Rough figures, taken from calculations and perturbed at random.

Here the ΔEv (Ba₂CaWO₆ relative to RuSb₂) for Ba₂CaWO₆(112) grown on RuSb₂(010) is given by approximate r2SCAN+rVV10 with HSE06 band edges as -2.45 eV.
The approximate r2SCAN with HSE06 band edges number for the Schottky barrier to the conduction band of Cu in contact with 4H-SiC(0001̄) (remark: this method failed its lab check) is about 1.73 eV.
Going by approximate HSE, the pairing energy for neutral defects (isolated defects minus complex) for Hf on Ga's site next to Zn on Ga's site in β-Ga2O3 (C2/m) should be about 4.11 eV.
For ZrN(100)/LaP(100) (remark: this method failed a lab check: work of separation), the separation work expected from approximate r2SCAN+rVV10 is about 1.43 J/m^2.
In approximate r2SCAN+rVV10 with HSE06 band edges, the ΔEc (PtSTe relative to Mo₀.₅W₀.₅Se₂) associated with PtSTe on Mo0.5W0.5Se2 is -0.2 eV.
The value we adopt for the approximate HSE (0/-1) defect level above the top of the valence band of B vacancy in cubic BAs (F-43m) is 0.89 eV.
Note that the approximate LDA (VASP, on a learned potential's structure, mesh ang: 32) segregation energy normalised per defect for the Ru (112̄2) grain boundary with S at interstitial site 1 is about -0.72 eV.
The value we adopt for the approximate r²SCAN (0/-1) defect level above the top of the valence band of a Si substitutional on In next to an In vacancy (Si(In)–V(In)) in CuAu-I ordered In₀.₅Ga₀.₅As (atomically ordered alloy) is 0.2 eV.
The approximate r²SCAN prediction for the upper limit on E_mig for 3D diffusion of P migration by the vacancy mechanism in BN (P63/mmc, hexagonal, on N's site, paired with a vacancy of N, charge +1) is 6.76 eV.
With exchange and correlation described by approximate r²SCAN, the unrelaxed W_sep for amorphous Al₂O₃ covered by crystalline AgPt, with 7 interfacial O atoms per nm² (remark: a learned potential made the glass) is about 2.1 J/m^2.
For a system consisting of Mg on C's site next to S on C's site in C (Fd-3m), the approximate r²SCAN pairing energy for Mg(C) (q = -2) + S(C) (q = 0) -> (Mg(C)-S(C)) (q = -2) (isolated defects minus complex) is 2.2 eV.
Method: approximate HSE; property: pairing energy for neutral defects (isolated defects minus complex); structure: a Ge substitutional on Ga next to an O substitutional on N (Ge(Ga)–O(N)) in wurtzite gallium nitride (P6₃mc, #186); value: 0.84 eV.
For Sc replacing Al, Ga or In at the interface of In₀.₅Al₀.₅As grown on (001) In₀.₅Ga₀.₅As (1.44×10¹⁴ cm⁻²), the ΔE_seg (In₀.₅Ga₀.₅As bulk → interface) expected from approximate r²SCAN is about 0.00 eV.
Approximate r²SCAN predicts the minimum energy found with respect to the nearest pair for charge -2 and defect–defect distance 4.92 Å for a Si substitutional on Sc next to a Sc vacancy (Si(Sc)–V(Sc)) in cubic scandium oxide to be about 0.57 eV.
What does approximate HSE give for the metastable (0/-1) defect level below the bottom of the conduction band of an As substitutional on Si next to a Sn substitutional on Si (As(Si)–Sn(Si)) in α-quartz silica (remark: the host may rearrange around As_Si–Sn_Si(-1))? about 3.73 eV.
